Machine-learning estimates, not calculations

A lutetium atom occupying a hafnium site next to an oxygen vacancy in HfO2 [Pca21] was studied in estimated HSE06 (remark: shallow levels aren't counted), where its 0/-1 charge-state transition energy above the VBM equals 4.37 eV.